Estimated by a model fitted to DFT

Formula & Functional & Remark & Ideal work of separation [J/m²] \\
\hline
V$_{3}$Ge (100) (Pm$\bar{3}$n) deposited on Nb$_{2}$Se (001) (C2/m) & ML-estimated r2SCAN+rVV10 & - & 2.2 \\
ScSb (100) (Fm$\bar{3}$m) deposited on NaYS$_{2}$ (0001) (R$\bar{3}$m) & ML-estimated r2SCAN+rVV10 & this method failed a lab check: work of separation & 0.28 \\
NbIr$_{3}$ (100) (Pm$\bar{3}$m) deposited on CsPbBr$_{3}$ (010) (Pnma) & ML-estimated r2SCAN+rVV10 & this method failed a lab check: work of separation & 1.65 \\
Nb$_{2}$B$_{3}$ (111) (Cmcm) deposited on TiRe (100) (Pm$\bar{3}$m) & ML-estimated r2SCAN+rVV10 & - & 5.04 \\
Fm-3m Ca(100) on F-43m GaP(100) & ML-estimated r2SCAN+rVV10 & this method failed a lab check: work of separation & 3.45 \\
cubic Rb2PtCl6(111) on rhombohedral RbSmS2(0001) & ML-estimated r2SCAN+rVV10 & - & 0.31 \\
Co (10$\bar{1}$1) (P6$_{3}$/mmc) deposited on NbPd$_{3}$ (001) (I4/mmm) & ML-estimated r2SCAN+rVV10 & - & 4.73 \\
Zr$_{5}$Ge$_{3}$ (10$\bar{1}$0) (P6$_{3}$/mcm) deposited on ZrTe$_{3}$ (001) (P2$_{1}$/m) & ML-estimated r2SCAN+rVV10 & - & 2.03 \\
Pt$_{2}$Si (112) (I4/mmm) deposited on LaOF (101) (P4/nmm) & ML-estimated r2SCAN+rVV10 & this method failed a lab check: work of separation & 1 \\
NbB$_{2}$ (10$\bar{1}$1) (P6/mmm) deposited on ScPt (111) (Pm$\bar{3}$m) & ML-estimated r2SCAN+rVV10 & - & 2.88 \\
WC (10$\bar{1}$1) (P$\bar{6}$m2) deposited on HfSi (001) (Pnma) & ML-estimated r2SCAN+rVV10 & - & 3.7 \\
β-gallia-structured Ga$_{2}$O$_{3}$ (010)/Na (110) interface & ML-estimated r2SCAN+rVV10 & this method failed a lab check: a work of adhesion's change between two substrates & 1.93 \\
MnPt (101) (P4/mmm) deposited on BaMoO$_{3}$ (100) (Pm$\bar{3}$m) & ML-estimated r2SCAN+rVV10 & - & 2.16 \\
Fd-3m YPt2(100) on P63/mmc Dy(10-10) & ML-estimated r2SCAN+rVV10 & - & 3.39 \\
K$_{2}$SO$_{4}$ (100) (Pnma) deposited on K$_{3}$P (10$\bar{1}$0) (P6$_{3}$/mmc) & ML-estimated r2SCAN+rVV10 & - & 0.57 \\
Ni$_{2}$Ge (101) (Pnma) deposited on MgPd (110) (Pm$\bar{3}$m) & ML-estimated r2SCAN+rVV10 & - & 2.5 \\
V$_{3}$B$_{4}$ (001) (Immm) deposited on MgCN$_{2}$ (11$\bar{2}$0) (R$\bar{3}$m) & ML-estimated r2SCAN+rVV10 & this method failed a lab check: work of separation & 1.92 \\
GaGeTe (0001) (R$\bar{3}$m) deposited on BaO$_{2}$H$_{2}$ (001) (P2$_{1}$/c) & ML-estimated r2SCAN+rVV10 & - & 0.28 \\
P-62m Pd2Ge(10-10) on P21/c HfO2(10-1) & ML-estimated r2SCAN+rVV10 & this method failed a lab check: work of separation & 1.38 \\
Mo$_{3}$Ge (100) (Pm$\bar{3}$n) deposited on ScPt$_{3}$ (100) (Pm$\bar{3}$m) & ML-estimated r2SCAN+rVV10 & - & 4.23 \\
C2/c Cu6Sn5(100) on P21/m TaSe3(001) & ML-estimated r2SCAN+rVV10 & - & 0.82 \\
Ti$_{3}$InN (111) (Pm$\bar{3}$m) deposited on InN (0001)A (P6$_{3}$mc) & ML-estimated r2SCAN+rVV10 & this method failed a lab check: work of separation & 3.81 \\
I4/mmm Y2BiO2(101) on Fd-3m ZrW2(110) & ML-estimated r2SCAN+rVV10 & - & 2.52 \\
YPd$_{3}$ (100) (Pm$\bar{3}$m) deposited on MoP (10$\bar{1}$0) (P$\bar{6}$m2) & ML-estimated r2SCAN+rVV10 & - & 3.26 \\